Estimated by a model fitted to DFT

According to ML-estimated r2SCAN+rVV10, the dimolybdenum boride (211) (I4/mcm)/TiGa3(112) (I4/mmm) interface has a work of interfacial separation of 3.76 J/m². At the ML-estimated r2SCAN+rVV10 level, I4/mmm ZrH2(101) on P63/mmc C(0001) shows a work of interfacial separation of 0.48 J/m². At the ML-estimated r2SCAN+rVV10 level, the LaAsTe(001) (Pnma)/silicon nitride (10-10) (P6_3/m) interface shows a work of interfacial separation of 2.11 J/m². According to ML-estimated r2SCAN+rVV10, the magnesium(10-11) (P6_3/mmc)/niobium arsenide (103) (I4_1md) interface has a work of interfacial separation of 1.87 J/m². According to ML-estimated r2SCAN+rVV10, the titanium aluminide (101)/ruthenium monosilicide (110) (caesium chloride type) interface (remark: this method has passed no lab check, and failed one on pairs that react) has a work of separation (WoS) of 3.67 J/m². At the ML-estimated r2SCAN+rVV10 level, the bismuth(0001) (R-3m)/beryllium oxide (10-10) (P6_3mc) interface (remark: this method failed a lab check: work of separation) shows a work of interfacial separation of 0.36 J/m². At the ML-estimated r2SCAN+rVV10 level, the tantalum(110)/niobium pentoxide (110) (B-type pentoxide type) interface (remark: this method failed a lab check: a work of adhesion's change between two substrates) shows a work of separation (WoS) of 2.54 J/m². At the ML-estimated r2SCAN+rVV10 level, the ruthenium(0001)/Ti-terminated Ti2AlC(0001) (211 MAX type) interface (remark: this method has passed no lab check, and failed one on pairs that react) shows a work of separation (WoS) of 5.64 J/m². According to ML-estimated r2SCAN+rVV10, the silver subfluoride (10-10) (P-3m1)/germanium(110) (Fd-3m) interface (remark: this method failed a lab check: work of separation) has a work of interfacial separation of 1.79 J/m². At the ML-estimated r2SCAN+rVV10 level, the Ir3Si(110) (I4/mcm)/zinc(10-10) (P6_3/mmc) interface shows a work of interfacial separation of 4.06 J/m². According to ML-estimated r2SCAN+rVV10, the palladium diantimonide (111) (Pa-3)/dihafnium sulfide (0001) (P6_3/mmc) interface has a work of interfacial separation of 3.44 J/m². According to ML-estimated r2SCAN+rVV10, the calcium hydride chloride (001) (P4/nmm)/Na3AgO2(001) (Ibam) interface has a work of interfacial separation of 0.23 J/m². At the ML-estimated r2SCAN+rVV10 level, the YCu5(10-10) (P6/mmm)/barium bromide (100) (Pnma) interface (remark: this method failed a lab check: work of separation) shows a work of interfacial separation of 0.58 J/m². According to ML-estimated r2SCAN+rVV10, the NbPd3(001) (I4/mmm)/yttrium scandate (001) (Pnma) interface (remark: this method failed a lab check: work of separation) has a work of interfacial separation of 2.38 J/m². At the ML-estimated r2SCAN+rVV10 level, the scandium monoselenide (100) (Fm-3m)/silver metasilicate (001) (P2_12_12_1) interface (remark: this method failed a lab check: work of separation) shows a work of interfacial separation of 2.05 J/m². According to ML-estimated r2SCAN+rVV10, the ZrW2(110) (Fd-3m)/RbSmO2(10-14) (R-3m) interface (remark: this method failed a lab check: work of separation) has a work of interfacial separation of 1.73 J/m². At the ML-estimated r2SCAN+rVV10 level, Pm-3m YMg(100) on Fm-3m CaSe(100) (remark: this method failed a lab check: work of separation) shows a work of interfacial separation of 0.82 J/m². According to ML-estimated r2SCAN+rVV10, the sodium hydride (100) (Fm-3m)/silver aluminum selenide (110) (I-42d) interface has a work of interfacial separation of 0.48 J/m². At the ML-estimated r2SCAN+rVV10 level, the YbIn(111) (Pm-3m)/tetrairon nitride (100) (Pm-3m) interface shows a work of interfacial separation of 2.78 J/m². At the ML-estimated r2SCAN+rVV10 level, the Ti3AlN(100) (Pm-3m)/magnesium antimonate (100) (P4_2/mnm) interface (remark: this method failed a lab check: work of separation) shows a work of interfacial separation of 4.26 J/m². At the ML-estimated r2SCAN+rVV10 level, the neodymium monoselenide (100) (Fm-3m)/zinc gallate (100) (Fd-3m) interface (remark: this method failed a lab check: work of separation) shows a work of interfacial separation of 2.5 J/m². According to ML-estimated r2SCAN+rVV10, I-4 Zr3Te(100) on Pm-3m LuMg(100) has a work of interfacial separation of 2.47 J/m². According to ML-estimated r2SCAN+rVV10, the Pd3Te2(010) (Cmcm)/InGaP2(112) (P-4m2) [zincblende (110)] interface (remark: this method failed a lab check: work of separation) has a work of interfacial separation of 1.34 J/m². At the ML-estimated r2SCAN+rVV10 level, Fm-3m TaN(100) on C2/m Pt3Si(10-1) shows a work of interfacial separation of 2.83 J/m². According to ML-estimated r2SCAN+rVV10, the dysprosium(0001) (P6_3/mmc)/niobium arsenide (101) (I4_1md) interface has a work of interfacial separation of 3.62 J/m². At the ML-estimated r2SCAN+rVV10 level, the CaGeN2(110) (I-42d)/silver pertechnetate (001) (I4_1/a) interface shows a work of interfacial separation of 1.25 J/m². At the ML-estimated r2SCAN+rVV10 level, the beryllium(0001) (P6_3/mmc)/SrGa2Te4(010) (Cccm) interface (remark: this method failed a lab check: work of separation) shows a work of interfacial separation of 0.49 J/m². At the ML-estimated r2SCAN+rVV10 level, P63/mmc BN(0001) on P3121 GaPO4(10-10) shows a work of interfacial separation of 0.25 J/m². According to ML-estimated r2SCAN+rVV10, the tungsten(110) (Im-3m)/potassium lanthanum sulfide (10-14) (R-3m) interface (remark: this method failed a lab check: work of separation) has a work of interfacial separation of 1.16 J/m². At the ML-estimated r2SCAN+rVV10 level, the yttrium(0001)/TiSi-terminated pentatitanium trisilicide (0001) (Mn5Si3 type) interface (remark: this method has passed no lab check, and failed one on pairs that react) shows a work of separation (WoS) of 2.87 J/m². At the ML-estimated r2SCAN+rVV10 level, the antimony(0001)/tantalum(V) nitride (011) (pseudobrookite type) interface (remark: this method failed its lab check) shows a work of separation (WoS) of 0.48 J/m². At the ML-estimated r2SCAN+rVV10 level, the LaCd(100) (Pm-3m)/aluminum antimonide (100) (F-43m) interface (remark: this method failed a lab check: work of separation) shows a work of interfacial separation of 2.14 J/m².